Machine-learning estimates, not calculations

surrogate r2SCAN+rVV10 run on Pm-3m MgAg(100) on Pca21 HfO2(100) (remark: this method failed a lab check: work of separation) finished: work of interfacial separation = 1.25 J/m2
surrogate r2SCAN+rVV10 run on Fd-3m YNi2(110) on R-3 ZnTiO3(10-14) (remark: this method failed a lab check: work of separation) finished: work of interfacial separation = 2.58 J/m2
surrogate r2SCAN+rVV10 run on P6/mmm AlB2(0001) on P6322 Ni3N(10-11) finished: work of interfacial separation = 4.6 J/m2
surrogate r2SCAN+rVV10 run on trigonal Nd2O2Se(01-11)/cubic BaO(100) interface finished: work of interfacial separation = 0.77 J/m2
surrogate r2SCAN+rVV10 run on Fm-3m PbS(100) on R-3m LaCuO2(01-12) finished: work of interfacial separation = 0.61 J/m2
surrogate r2SCAN+rVV10 run on rhombohedral Ni3Se2(10-11)/orthorhombic SrSi6N8(100) interface (remark: this method failed a lab check: work of separation) finished: work of interfacial separation = 1.06 J/m2
surrogate r2SCAN+rVV10 run on hexagonal MoS2(0001)/hexagonal BN(0001) interface finished: work of interfacial separation = 0.34 J/m2
surrogate r2SCAN+rVV10 run on CrB-type TaB(001)/C49 ZrSi2(001) interface finished: work of interfacial separation = 3.93 J/m2
surrogate r2SCAN+rVV10 run on cubic TiW(100) [bcc (100)]/cubic LaPb3(100) interface finished: work of interfacial separation = 2.32 J/m2
surrogate r2SCAN+rVV10 run on P42/mnm CrO2(101) on P4/mmm FePt(001) finished: work of interfacial separation = 3.15 J/m2
surrogate r2SCAN+rVV10 run on monoclinic Pd5B2(100)/TiO2(100) [P42/mnm] interface (remark: this method failed a lab check: work of separation) finished: work of interfacial separation = 1.08 J/m2
surrogate r2SCAN+rVV10 run on fcc Al(110)/trigonal HfS2(0001) interface (remark: this method failed a lab check: work of separation) finished: work of interfacial separation = 0.57 J/m2
surrogate r2SCAN+rVV10 run on Pnma PdGe(011) on C2/c SrGeO3(11-1) (remark: this method failed a lab check: work of separation) finished: work of interfacial separation = 0.63 J/m2
surrogate r2SCAN+rVV10 run on fcc Cu(100)/orthorhombic GeF2(100) interface (remark: this method failed a lab check: work of separation) finished: work of interfacial separation = 0.7 J/m2
surrogate r2SCAN+rVV10 run on P63/mmc Pt2B(0001) on P63/mmc Ti3Al(0001) finished: work of interfacial separation = 5.27 J/m2
surrogate r2SCAN+rVV10 run on tetragonal Ca4Sb2O(001)/trirutile MgSb2O6(100) interface finished: work of interfacial separation = 1.2 J/m2
surrogate r2SCAN+rVV10 run on cubic HfRu(110)/hexagonal Zr(10-10) interface finished: work of interfacial separation = 3.81 J/m2
surrogate r2SCAN+rVV10 run on rhombohedral RbSmS2(0001)/tetragonal CdAs2(100) interface finished: work of interfacial separation = 0.66 J/m2
surrogate r2SCAN+rVV10 run on SiC(110) [F-43m]/tetragonal Ba3In2O6(001) interface finished: work of interfacial separation = 1.59 J/m2
surrogate r2SCAN+rVV10 run on orthorhombic BiTi8O7(010)/hexagonal BaAg5(10-10) interface finished: work of interfacial separation = 1.39 J/m2
surrogate r2SCAN+rVV10 run on orthorhombic Zr2Se(100)/fcc Cu(100) interface finished: work of interfacial separation = 2 J/m2
surrogate r2SCAN+rVV10 run on orthorhombic Pt2Ge3(100)/B2 VTc(110) interface finished: work of interfacial separation = 3.52 J/m2
surrogate r2SCAN+rVV10 run on CsCl-type HoHg(110)/tetragonal CuInSe2(101) interface (remark: this method failed a lab check: work of separation) finished: work of interfacial separation = 1.9 J/m2
surrogate r2SCAN+rVV10 run on MoSi2-type TaNi2(110)/cubic CdTe(111)A interface (remark: this method failed a lab check: work of separation) finished: work of interfacial separation = 1.67 J/m2